None of the values below was calculated or measured; each is a machine-learned estimate of what the named method would yield. Some random noise has been added.

With ML-predicted HSE06, the binding energy (energy released when two neutral defects form a neutral pair) for the first-neighbour pair formed by substitutional Nb on the Ge site and a single Hf atom replacing Si in SiGe, ordered as zinc blende (the real alloy is random) is about 1.9 eV.
For the overall binding energy for a single ZnS3V defect in Ge (remark: all defects neutral), the ML-predicted HSE06 value is about 7.5 eV.
For a system consisting of the vacancy-centred Sn2SiV cluster in germanium, the ML-predicted HSE06 vacancy-dopant cluster binding energy (amount by which the neutral cluster lies below all its isolated neutral parts) is 1.4 eV.
The ML-predicted HSE06 data give the binding energy for a complex of one Zr atom in an interstitial position and Na substituting for Si at nearest-neighbour separation in silicon (remark: all defects neutral) as 2.8 eV.
The ML-predicted HSE06 functional places the total vacancy-dopant binding energy for the Be2PV complex in silicon (remark: all defects neutral) at about 4.54 eV.
ML-predicted HSE06 predicts the neutral-state binding energy for a pair of adjacent defects in SiGe, ordered as zinc blende (the real alloy is random) comprising a single Ru interstitial and the Ba-on-Ge substitution to be about 2.91 eV.
Using ML-predicted HSE06, we find that the neutral-interstitial binding energy for interstitial Nb added to a vacant site bordered by one Te in substitutional positions in Si is 3.0 eV.
We consider the nearest-neighbour pair of a single Mg atom replacing Si and the C_Ge substitutional defect in SiGe, for which the ML-predicted HSE06 pair binding energy (neutral charge states, negative if unbound) is 1.2 eV.
